Task: estimate the ML-r2SCAN result for hexagonal CaInSi4N7(11-20) surface (space group P6_3mc, No. 186).
Answer: ionization potential 5.83 eV

Q: What does ML-r2SCAN give for monoclinic Mn5O6(001) surface (space group C2/m, No. 12)?
A: The ionization potential is 4.14 eV.